Output of a DFT surrogate (not calculations).

1. Pbam Bi2Al4O9(010) on P21/c As2Se3(010): ML-r2SCAN+rVV10 with HSE06 band edges valence band lineup (Bi₂Al₄O₉ measured from As₂Se₃) -1.10 eV
2. a-ZrO₂/La₃Al interface: ML-r2SCAN meta-GGA (remark: a learned potential made the glass; this method failed a lab check) effective work function of the metal on the dielectric 3.57 eV
3. orthorhombic Sn₂Mo (Pnma, No. 62), (210) surface plane: ML-RPBE surface formation energy 0.93 J m⁻²
4. trigonal Al₃CuNi (P3m1, No. 156), (112̄0) surface plane: ML-RPBE energy of oxygen adsorption with the revised Perdew–Burke–Ernzerhof (RPBE) functional -1.01 eV
5. a-HfO₂/crystalline VW interface: ML-r2SCAN meta-GGA (remark: a learned potential made the glass) unrelaxed Wad 3.23 J m⁻²
6. a-HfO₂/crystalline triniobium aluminide interface, interfacial oxygen 2 nm⁻²: ML-r2SCAN meta-GGA (remark: a learned potential made the glass) unrelaxed Wad 2.99 J m⁻²
7. rhombohedral Ir₄Ca₃ (R3̄, No. 148), (022̄1) surface plane: ML-r2SCAN+rVV10 work function φ 3.15 eV
8. monoclinic C₁₂H₁₇KO (P2₁, No. 4), (010) surface plane: ML-r2SCAN+rVV10 ionisation energy 4.70 eV
9. glassy Y₀.₉₄Ta₀.₀₆O₁.₅₆: an ML model of a learned potential ρ 5.09 g/cm³
10. AlAs₀.₁₈₇₅P₀.₃₁₂₅Sb₀.₅/In₀.₀₆₂₅Al₀.₉₃₇₅As₀.₅₆₂₅Sb₀.₄₃₇₅ interface, pseudomorphic on InAs(001): ML-HSE06 with spin–orbit coupling (remark: this method failed a lab check) conduction band lineup (In₀.₀₆₂₅Al₀.₉₃₇₅As₀.₅₆₂₅Sb₀.₄₃₇₅ measured from AlAs₀.₁₈₇₅P₀.₃₁₂₅Sb₀.₅) 0.20 eV
11. trigonal ZnCu₄Zr₅Ni₂ (P3̄m1, No. 164): ML-r2SCAN meta-GGA G 39.3 GPa
12. Cmcm LaRh(010) on Fm-3m LaP(100): ML-r2SCAN+rVV10 with HSE06 band edges (remark: this method failed a lab check) Ec − EF at the interface -0.45 eV
13. antimony selenide (100) contacted by palladium monotelluride (101̄0): ML-r2SCAN+rVV10 with HSE06 band edges (remark: this method failed a lab check) Ec − EF at the interface 0.60 eV
14. a-HfO₂/largely disordered RuRh interface: ML-r2SCAN meta-GGA (remark: a learned potential made the glass) unrelaxed Wad 1.72 J m⁻²
15. cubic Cr₂WTa₃C (Fd3̄m, No. 227): ML-r2SCAN meta-GGA estimated VBM–CBM gap 0.00 eV
16. Co2SnTa4Se12 (C2/m): ML-r2SCAN+rVV10 Drude plasma energy ħΩ_p 1.30 eV
17. trigonal In₂GeF₆ (P312, No. 149): ML-HSE06 hybrid DFT clamped-ion dielectric permittivity ε(∞) 2.89
18. La12YCu4Ge3As6 (C2): ML-r2SCAN+rVV10 B0 68 GPa
19. a-SiO₂/(Ca,V)Ox/a-HfO₂ (Ca:V = 50:50 in the interlayer): ML-r2SCAN meta-GGA (remark: a learned potential made the glass; this method failed a lab check; the HfO2 is largely crystalline) threshold-voltage change (ΔVTH) -0.462 V
20. glassy Ti₀.₄Ta₀.₃₅Ge₀.₂₅O₂.₁₇: ML-r2SCAN+rVV10 (remark: a learned potential made the glass) ρ 5.39 g/cm³
21. Sr₃GeO(100) contacted by calcium(110): ML-r2SCAN+rVV10 with HSE06 band edges (remark: this method failed a lab check) Ec − EF at the interface 0.31 eV
22. tetragonal InCuGe₂P₄ (I4̄2m, No. 121): ML-HSE06+D3 (remark: without LO-TO splitting) highest Γ-point phonon frequency 409 1/cm
23. zinc oxide (101̄0) with an Ag₃Sb overlayer: ML-r2SCAN with HSE06 band edges (remark: this method failed a lab check) Ec − EF at the interface 0.16 eV
24. glassy silicon aluminum oxynitride (Al/(Si+Al) = 0.41, N/(N+O) = 0.22): ML-r2SCAN with HSE06's shift (remark: a learned potential made the glass; this method failed a lab check) estimated E_Tauc 5.69 eV